Machine-learning estimates, not calculations

Crystal	Functional	Remark	Result
Fd-3m MgCu2(110) on Fm-3m HoN(100)	surrogate r2SCAN+rVV10	this method failed a lab check: work of separation	interface separation energy 1.83 J/m^2
Mg(10-10) covered by Nb5Se4(100)	surrogate r2SCAN+rVV10	-	interface separation energy 0.63 J/m^2
Ce(001) on SrMoO4(001) (scheelite structure)	surrogate r2SCAN+rVV10	this method failed a lab check: a work of adhesion's change between two substrates	work of interfacial separation per unit area 1.39 J/m^2
GdGaO3(110) covered by ErMg(111)	surrogate r2SCAN+rVV10	this method failed a lab check: work of separation	interface separation energy 2.5 J/m^2
CrO2(100) covered by hexagonal La(0001)	surrogate r2SCAN+rVV10	-	interface separation energy 3.9 J/m^2
Cu3NbS4(110) covered by BaO2(001)	surrogate r2SCAN+rVV10	-	interface separation energy 0.55 J/m^2
NiAl(111) covered by Li(100)	surrogate r2SCAN+rVV10	-	interface separation energy 2.5 J/m^2
I4/mcm TiSb2(101) on R-3m MgAl2Se4(0001)	surrogate r2SCAN+rVV10	this method failed a lab check: work of separation	interface separation energy 0.3 J/m^2
Li3Sb(111) covered by LaRu2(111)	surrogate r2SCAN+rVV10	this method failed a lab check: work of separation	interface separation energy 1.61 J/m^2
Ni3S2(01-12) covered by PtIn2(111)	surrogate r2SCAN+rVV10	-	interface separation energy 2.09 J/m^2
RbSmO2(10-14) covered by hexagonal CdS(10-10)	surrogate r2SCAN+rVV10	-	interface separation energy 0.64 J/m^2
Pnma PtGe(001) on Pnnm Pd2B(101)	surrogate r2SCAN+rVV10	-	interface separation energy 2.27 J/m^2
VRh3(110) covered by MnPd(001)	surrogate r2SCAN+rVV10	-	interface separation energy 4.28 J/m^2
R-3m NaInS2(10-14) on Pnma Sb2S3(100)	surrogate r2SCAN+rVV10	-	interface separation energy 0.31 J/m^2
KBr(110)/Cu3Au(111) interface	surrogate r2SCAN+rVV10	this method failed a lab check: a work of adhesion's change between two substrates	work of interfacial separation per unit area 0.49 J/m^2
MgF2(101)/Mg(0001) interface	surrogate r2SCAN+rVV10	this method failed a lab check: a work of adhesion's change between two substrates	work of interfacial separation per unit area 0.49 J/m^2
P4/mmm BaNb4O6(001) on I4/mcm Ta2Si(101)	surrogate r2SCAN+rVV10	-	interface separation energy 1.87 J/m^2
ZnTiO3(10-14) covered by SrMg(110)	surrogate r2SCAN+rVV10	this method failed a lab check: work of separation	interface separation energy 1.67 J/m^2
I-42d CuInSe2(101) on Fm-3m AgBr(111)	surrogate r2SCAN+rVV10	-	interface separation energy 0.57 J/m^2
Li2Se(111) covered by RbLuSe2(0001)	surrogate r2SCAN+rVV10	-	interface separation energy 0.32 J/m^2
MnPd(001) covered by Cr2AlC(0001)	surrogate r2SCAN+rVV10	-	interface separation energy 4.75 J/m^2
orthorhombic perovskite BaTiO3(010) covered by TaSi2(0001)	surrogate r2SCAN+rVV10	this method failed a lab check: work of separation	interface separation energy 2.02 J/m^2
BaZrO3(100) covered by BaZnOS(010)	surrogate r2SCAN+rVV10	-	interface separation energy 0.63 J/m^2
Sb2S3(100) covered by SrRuO3(100)	surrogate r2SCAN+rVV10	this method failed a lab check: work of separation	interface separation energy 1.06 J/m^2
LaMg3(111) covered by Ti2AlC(0001)	surrogate r2SCAN+rVV10	-	interface separation energy 2.52 J/m^2
Cu3Al(001) covered by tetragonal YSi2(103)	surrogate r2SCAN+rVV10	-	interface separation energy 2.09 J/m^2
Nd2O3(0001) covered by ScGe(111)	surrogate r2SCAN+rVV10	this method failed a lab check: work of separation	interface separation energy 1.34 J/m^2
Ce(111) on YAlO3(010) (orthorhombic perovskite structure)	surrogate r2SCAN+rVV10	this method failed a lab check: a work of adhesion's change between two substrates	work of interfacial separation per unit area 2.99 J/m^2
LaRhO3(001) covered by LaLuO3(100)	surrogate r2SCAN+rVV10	-	interface separation energy 2.93 J/m^2
PdCoO2(01−12)/Cu(001) interface	surrogate r2SCAN+rVV10	this method has passed no lab check, and failed one on pairs that react	work of interfacial separation per unit area 2.28 J/m^2
CoPt(001) covered by LaSn3(100)	surrogate r2SCAN+rVV10	-	interface separation energy 3.24 J/m^2
LaCuOS(102) covered by Ti3AlN(110)	surrogate r2SCAN+rVV10	this method failed a lab check: work of separation	interface separation energy 2.3 J/m^2